ML-r²SCAN+rVV10 gives DyCo2As3 (Amm2) (remark: 4f moments left out) a lead of parallel spins over the best other order of -2 meV per magnetic atom.